Neural-network predictions (not simulated directly)

When Be2AsC3N7 in Cmc21 is calculated with ML-DD-RSH-CAM, the estimated E_gap is 4.50 eV.

When Ca2NbVSbAsO12 in P-1 is calculated with ML-hybrid DFT (HSE06), the estimated E_gap is 4.08 eV.

We ran ML-hybrid DFT (HSE06) on SrMgGaGeN in P21/m and found that its estimated E_gap is 0.46 eV.

When ScRuN in Pmma is calculated with ML-hybrid DFT (HSE06), the estimated E_gap is 0.00 eV.

When AgAuSc2O4 in P2/m is calculated with ML-hybrid DFT (HSE06), the estimated E_gap is 2.88 eV.

When SiH2N4O in P41212 is calculated with ML-hybrid DFT (HSE06), the estimated E_gap is 6.52 eV.

We ran ML-hybrid DFT (HSE06) on Cs2SiAs2 in Ibam and found that its estimated E_gap is 1.69 eV.

When Rb3GeO3 in C2/c is calculated with ML-DD-RSH-CAM with spin-orbit coupling, the estimated E_gap is 5.19 eV.

We ran ML-hybrid DFT (HSE06) on C11H13LiN5O4 in P-1 and found that its estimated E_gap is 3.59 eV.

When K2LiTa3O9 in Cmmm is calculated with ML-hybrid DFT (HSE06), the estimated E_gap is 3.48 eV.

When SrCaMg2Cd2As4 in P-1 is calculated with ML-hybrid DFT (HSE06), the estimated E_gap is 1.53 eV.

We ran ML-hybrid DFT (HSE06) on Ra2IrRuO6 in R-3 and found that its estimated E_gap is 0.76 eV.

We ran ML-hybrid DFT (HSE06) on CsRbMgZnSb2 in C2/m and found that its estimated E_gap is 1.28 eV.

We ran ML-HSEsol on Na2MgGeTe2S2 in P-421m and found that its estimated E_gap is 1.83 eV.

When K3NdSc2O6 in P63/mcm is calculated with ML-hybrid DFT (HSE06) (remark: 4f levels left out), the estimated E_gap is 5.12 eV.

We ran ML-hybrid DFT (HSE06) on Ca17Mg6Ti3Rh2N24 in Pmn21 and found that its estimated E_gap is 1.36 eV.